{"compound": "AgLiInGaS4 (102)", "space_group": "I-4", "method": "ML-r²SCAN+rVV10", "E_surf [J m⁻²]": 0.68}
{"compound": "Se-Ge-Te glass (31 at.% Ge and 15 at.% Te, balance Se)", "method": "ML-DFT (r2SCAN)", "remark": "a learned potential made the glass", "static dielectric constant ε0": 11.1}
{"compound": "RaAl2Se4 (112)", "space_group": "I422", "system": "from the bulk band edges", "method": "ML-hybrid DFT (HSE06)", "E_vac − E_VBM [eV]": 6.53}
{"compound": "Li5Ni4AlPt2O12", "space_group": "P-1", "method": "ML-DFT (r2SCAN)", "shear modulus [GPa]": 81}
{"compound": "LaSiTaON glass (21.7 at.% La, 14.1 at.% Si, 4.4 at.% Ta, 35.9 at.% O and 23.9 at.% N)", "method": "ML-DFT (r2SCAN)", "remark": "a learned potential made the glass", "E_form [eV atom⁻¹]": -2.56}
{"compound": "CH4", "space_group": "I-42m", "method": "ML-DFT (r2SCAN)", "r2SCAN electronic dielectric constant": 2.31}
{"compound": "TaMnAlGe2", "space_group": "R3m", "method": "ML-DFT (r2SCAN)", "bulk elastic modulus [GPa]": 115}
{"compound": "AgNbO3", "space_group": "Pna21", "method": "ML-DFT (r2SCAN)", "remark": "without LO-TO splitting", "highest-frequency Γ mode without LO–TO splitting [cm⁻¹]": 901}
{"compound": "In3SbTe3", "space_group": "Cm", "method": "ML-r²SCAN+rVV10", "remark": "without LO-TO splitting", "highest-frequency Γ mode without LO–TO splitting [cm⁻¹]": 187}
{"compound": "C12H18N8O6", "space_group": "P-1", "method": "ML-r²SCAN+rVV10", "CBM effective mass [m_0]": 6.7}
{"compound": "La4N2S3", "space_group": "C2/m", "method": "ML-DFT (r2SCAN)", "Tr(κL)/3 of the isotopically pure material at room temperature (BTE, r2SCAN functional) [W/(m K)]": 5.3}
{"compound": "CdGa4P4S", "space_group": "R3m", "system": "Ge replacing P", "method": "ML-r²SCAN with HSE06 band edges", "remark": "further charges may be stable", "(0/1-) defect level above the top of the valence band [eV]": 0.38}
{"compound": "aluminum yttrium silicon lanthanum oxide glass (Al0.43Y0.35Si0.15La0.07O1.575)", "method": "an ML model of a learned potential", "dens. [g/cm3]": 4.01}
{"compound": "C9H12O4", "space_group": "P1", "method": "ML-DFT (r2SCAN)", "remark": "without LO-TO splitting", "highest-frequency Γ mode without LO–TO splitting [cm⁻¹]": 3174}
{"compound": "GdYH2O2", "space_group": "I-42d", "method": "ML-DFT (r2SCAN)", "mh* [m_0]": 1.38}
{"compound": "ZnAs2", "space_group": "I4122", "method": "ML-DFT (r2SCAN)", "high-frequency dielectric constant": 14.2}
{"compound": "interface between Tc3Ni and amorphous SiO2", "method": "ML-DFT (r2SCAN)", "remark": "a learned potential made the glass", "unrelaxed Wad [J m⁻²]": 1.10}
{"compound": "SrCaY2F10", "space_group": "I4/mmm", "method": "ML-DFT (r2SCAN)", "remark": "without LO-TO splitting", "highest-frequency Γ mode without LO–TO splitting [cm⁻¹]": 462}
{"compound": "Te-Hf-Ge-O glass (cation ratio Te:Hf:Ge = 68:26:6)", "method": "ML-r²SCAN with HSE06's shift", "remark": "a learned potential made the glass; this method failed a lab check", "predicted Tauc-plot optical bandgap [eV]": 3.75}
{"compound": "GeO2(110) (rutile structure) covered by La(001)", "method": "ML-r²SCAN+rVV10 with HSE06 band edges", "n-type barrier height [eV]": 0.25}
{"compound": "VNiIr6", "space_group": "Fmmm", "method": "ML-DFT (r2SCAN)", "plasma energy [eV]": 5.06}
{"compound": "Cs2HfCl2F4", "space_group": "C2/m", "method": "ML-r²SCAN and r²SCAN+rVV10", "high-frequency dielectric constant": 2.44}
{"compound": "LiBaAs", "space_group": "P-6m2", "system": "P replacing As, Δμ at the growth limit of lowest defect ΔHf", "method": "ML-r²SCAN+rVV10 with HSE06 band edges", "remark": "further charges may be stable", "formation energy for EF in the middle of the band gap [eV]": 0.14}
{"compound": "La2Si2O7(011)/RbLaO2(10-14) heterojunction", "method": "ML-r²SCAN+rVV10 with HSE06 band edges", "valence band lineup (La2Si2O7 measured from RbLaO2) [eV]": -1.14}